Estimates, from a fitted model

Table. ML-estimated a-axis lattice constant [ångströms].
K3HoP2O8 (P-3): 6.36
cubic Nb3As7 (Im-3m): 6.99
CaGd4Cd (F-43m): 9.41
cubic Zr0.97Ge0.03N (Fm-3m): 5.008
hexagonal LaZnNi5 (P6_3/mmc): 4.991
hexagonal Ca3BH3O3F3 (P6_3/m): 8.55
tetragonal B2CoFe4N (I4/mcm): 5.380
YB3H12 (Fm-3c): 10.15
tetragonal AuGa3 (P4_2/mnm): 6.96
SrFe1.8Rh0.2As2Sn0.015 (I4/mmm): 3.990
trigonal Ba3Nb1.7ZnRu0.3O9 (P-3m1): 5.893
tetragonal LiIn1.5Tl0.5AgSe4 (I-42d): 6.46
tetragonal Ca4Mn3Cl2O8 (I4/mmm): 4.096
cubic LaPbAu (F-43m): 6.47
rhombohedral GeCoN (R-3m): 4.399
ErCuPb (P63mc): 4.660
hexagonal Sr3B0.35As1.65O2.76 (P6_3/mmc): 6.089
C2Cl2EuO2 (R3c): 10.27
tetragonal NaAgS (I4/mmm): 4.875
cubic V3Ir0.28Co0.72 (Pm-3n): 4.889
cubic Sn4Ir7P6 (Im-3m): 7.29
K4Sn2Te3O15 (R-3c): 8.69
hexagonal ReAl3 (P6_3/mmc): 4.721
tetragonal Ta2Fe (I4/mcm): 5.840
cubic Te0.9Ir0.1 (Fm-3m): 10.51
hexagonal Ga3In4S (P6_3mc): 6.74
tetragonal LiNbSb (P4/nmm): 4.128
Nb4.72Ta0.05S4 (I4/m): 9.55
tetragonal Ce(GaIr)2 (P4/nmm): 4.273
hexagonal Sr2LaGa3Pd3 (P6_3/mmc): 5.924
cubic ZrSiRh3 (Pm-3m): 4.879
cubic LaMnCu (Fm-3m): 7.27